danburite (CaSi₂B₂O₈), (001) facet, from the bulk band edges / ML-r2SCAN meta-GGA / ionization energy: 7.94 eV
Hf15 O32 Si1 (Im3̄m, No. 229), (321) facet, from the bulk band edges / ML-HSE06 hybrid DFT / ionization energy: 7.57 eV
Ba1 Ga1 In1 O7 Zn3 (P6₃mc, No. 186), (202̄3) facet, from the bulk band edges / ML-r2SCAN meta-GGA / ionization energy: 5.91 eV
Ba2 H1 P1 Pd1 (P2₁/m, No. 11), (100) facet, from the bulk band edges / ML-r2SCAN meta-GGA / ionization energy: 2.40 eV
Sr2Cu(BO3)2 (P21/c), (001) surface, from the bulk band edges / ML-HSE06 hybrid DFT / ionization energy: 5.83 eV
Bi1 F6 Ga1 (R3̄, No. 148), (011̄5) facet, from the bulk band edges / ML-HSE06 hybrid DFT / ionization energy: 9.47 eV
VC₄ONH₇Cl (C2/m, No. 12), (101) facet, from the bulk band edges / ML-r2SCAN+rVV10 / ionization energy: 5.65 eV
calcium metagermanate (R3̄, No. 148), (112̄0) facet, from the bulk band edges / ML-r2SCAN meta-GGA / ionization energy: 7.22 eV
LiAlAs2 (Pca21), (012) surface, from the bulk band edges / ML-HSE06 hybrid DFT / ionization energy: 5.04 eV
Ba3 In5 Te12 Y1 (Cmc2₁, No. 36), (130) facet, from the bulk band edges / ML-HSE06 hybrid DFT / ionization energy: 5.46 eV
Bi4 S13 V2 (P1̄, No. 2), (101̄) facet, from the bulk band edges / ML-HSE06 hybrid DFT / ionization energy: 5.48 eV
Cs2HfW3O12 (C2), (001) surface, from the bulk band edges / ML-HSE06 hybrid DFT / ionization energy: 7.45 eV